Compound	Symmetry	Functional	Onset of direct absorption at 1 per μm [eV]
triclinic C$_6$H$_5$K$_2$LiO$_7$	P-1	ML-r2SCAN+rVV10 shifted to the HSE06 gap	6.64
monoclinic Bi$_2$AlS$_4$Br	C2/m	ML-r2SCAN shifted to the HSE06 gap + spin-orbit coupling	2.15